Properties predicted by machine learning for materials that may not exist (not first-principles results).

- CuZn2AlS4 [I-42m]: ML-DFT-r2SCAN clamped-ion dielectric permittivity ε(∞) 5.8
- HgBe₅Si₆As₁₂ [P1]: ML-r2SCANh clamped-ion dielectric permittivity ε(∞) 10